Output of a DFT surrogate for real and hypothetical materials

ML-r2SCAN+rVV10 run on Pm-3m CsPbCl3 (100)/I4/mmm Cs2HgO2 (001) stack (remark: this method failed a lab check) finished: work of separation = 0.5 J/m²
ML-DFT-HSE06 run on AgSr4O4Cl (P4/n) finished: estimated band gap = 3.4 eV
ML-r2SCAN, from the Fermi surface run on LuFeCo4 (F-43m) finished: mean plasma frequency = 4.2 eV
ML-r2SCAN+rVV10 run on I4/m Hf5Te4(110) on F-43m GaP(110) (remark: this method failed a lab check) finished: work of separation = 0.8 J/m²